| compound | theory | result |
|---|---|---|
| orthorhombic Rb$_2$PtS$_2$(001)/La$_3$VO$_7$(001) (Cmcm) junction | ML-r2SCAN+rVV10 with HSE06 band edges | E$_v$(Rb$_2$PtS$_2$) - E$_v$(La$_3$VO$_7$) 1.64 eV |
| tetragonal La$_2$O$_2$Te(101)/orthorhombic FeSe$_2$(010) junction | ML-r2SCAN+rVV10 with HSE06 band edges | E$_v$(La$_2$O$_2$Te) - E$_v$(FeSe$_2$) 0.74 eV |
| rhombohedral Sb$_2$Te$_3$(0001)/tetragonal CuGaSe$_2$(110) junction | ML-r2SCAN+rVV10 with HSE06 band edges | E$_v$(Sb$_2$Te$_3$) - E$_v$(CuGaSe$_2$) 0.36 eV |
| tetragonal LiOH(001)/cubic GaSb(110) junction | ML-r2SCAN+rVV10 with HSE06 band edges | E$_v$(LiOH) - E$_v$(GaSb) -1.62 eV |